Machine-learning estimates for real and hypothetical materials (not simulated directly).

Calculations on Mg12RhIn3 in No. 123 with ML-r2SCAN yield a best-axis ρλ of 11.9 ×10⁻¹⁶ Ω m².